These calculated values have been blurred a little, so none is exact

When the H interstitial adjacent to the O monovacancy in rock-salt MgO is calculated with approximate HSE06 (remark: the atom fills the vacancy), the thermodynamic +3/+1 level above the valence band is 0.24 eV. When H at an interstitial site and Ta occupying one Hf site on neighbouring sites in monoclinic HfO2 is calculated with approximate HSE06, the binding energy (positive if they attract) (between neutral defects) is 2.65 eV. We ran approximate HSE06 on the B-on-Al substitution as a nearest neighbour of Mg on the Al sublattice in wurtzite AlN (P63mc) and found that its thermodynamic 0/-1 level above the valence band is 1.54 eV. When Hf in place of one Si atom next to S on the O site in α-quartz SiO2 is calculated with approximate HSE06, the energy lowering upon pairing, Hf_Si(0) + S_O(0) → Hf_Si–S_O(0) is -0.1 eV. We ran approximate HSE06 on a vacant O site next to substitutional Ti on the Ga site in β-Ga2O3 and found that its +3/+1 charge-state transition energy above the VBM is 2 eV. When C on Al's site next to Y on Al's site in alpha-Al2O3 (R-3c) is calculated with approximate HSE06 (remark: C_Al–Y_Al(-3) can rearrange into a lower defect; C_Al–Y_Al(-3) is lower with its parts further apart; C_Al–Y_Al(-3) has rearranged away from the named sites; C_Al–Y_Al(-4) has rearranged away from the named sites; the host may rearrange around C_Al–Y_Al(-4)), the ε(-3/-4) above the valence band maximum is 6.06 eV. When interstitial Al atoms [+1] in WSe2 (bulk 2H) is calculated with approximate HSE06, the migration barrier (within the (0 0 1) plane) is 0.94 eV. We ran approximate HSE06 on substitutional B on the Si sublattice next to interstitial O in beta-Si3N4 (remark: B_Si–O_i can rearrange into a lower defect) and found that its defect-pair binding energy for B_Si(-1) + O_i(0) → B_Si–O_i(-1) is 0.55 eV. We ran approximate HSE06 on one Sn atom in place of a host Ge atom and one Li atom in an interstitial position side by side in diamond-cubic Ge (Fd-3m) and found that its binding energy (positive if they attract) (between neutral defects) is -0.01 eV. When a nearest-neighbor pair of N at an O site and substitutional F on the O sublattice in bixbyite Y2O3 is calculated with approximate HSE06, the stabilization energy of the pair in F_O(-1) + N_O(-1) → F_O–N_O(-2) is 0.24 eV. We ran approximate HSE06 on Te_As bound to a nearest-neighbour As vacancy carrying total charge +2 in GaAs (zinc-blende) (remark: The guest and the vacancy have formal charges of one sign, so they may repel, and be kept together only by the definition; The lowest form's or the saddle's largest moves, in the smaller cell and then in HSE06, add up to over 0.8 Å, so HSE06's value is less sure) and found that its activation energy for migration (in all three dimensions) is 2.67 eV. When the Mg-on-Zr substitution and an interstitial H atom side by side in monoclinic ZrO2 is calculated with approximate HSE06 (remark: the host may rearrange around Mg_Zr–H_i(+1)), the +1/-1 level, VBM-referenced is 1.33 eV. We ran approximate HSE06 on a nearest-neighbor pair of Mg in place of one Hf atom and La replacing a Hf atom in Hf0.5Zr0.5O2 in hafnia's polar orthorhombic form, with Hf and Zr in alternate (001) planes and found that its binding energy for E_F pinned at the conduction band's bottom is -0.6 eV. We ran approximate HSE06 on a nearest-neighbor pair of a C interstitial and an Al atom occupying a Si site in 4H-SiC (P63mc) and found that its transition level above valence band (-1/-2) is 3.4 eV. We ran approximate HSE06 on Mg on the Cu sublattice adjacent to Mg substituting for Cu in Cu2O (Pn-3m) and found that its pair binding energy at total charge +2 is 0.15 eV. We ran approximate HSE06 on a Mo_In substitution paired with Sn on the In site in bixbyite In2O3 and found that its ε(+3/+2) − E_V is 1.44 eV. When Zn migration by the interstitial mechanism in BAs (F-43m) (zinc-blende, charge +2) is calculated with approximate HSE06, the activation energy for migration (in all three dimensions) is 1.92 eV. When a vacancy left by a missing O atom in the first coordination shell of Al occupying one Ge site in α-quartz GeO2 (P3121) is calculated with approximate HSE06 (remark: a lower state of Al_Ge–v_O(+2) may be missing), the transition level above valence band (+2/+1) is 0.19 eV. When Mg at a Ga site paired with S replacing a N atom in wurtzite GaN is calculated with approximate HSE06, the binding energy (positive if they attract) (between neutral defects) is 3.59 eV. We ran approximate HSE06 on the nearest-neighbour pair of S on the C sublattice and a single N atom replacing C in diamond and found that its binding energy (positive if they attract) (Fermi level at mid-gap) is 2.36 eV. We ran approximate HSE06 on vacancy-mediated N_O (V_O partner) carrying total charge +1 in La2O3 (P-3m1) (hexagonal) and found that its migration barrier (within the (0 0 1) plane) is 0.53 eV. When the S vacancy as a nearest neighbour of O occupying one S site in bulk 2H-MoS2 is calculated with approximate HSE06, the binding energy evaluated at the valence band's top is 0.06 eV. When K atom at an interstitial site carrying total charge +1 in zinc-blende AlAs is calculated with approximate r2SCAN, the migration barrier (in all three dimensions) is 1.58 eV. We ran approximate HSE06 on the Sn_In-H_i complex in zinc-blende InP and found that its pair binding energy at total charge +2 is -0.53 eV.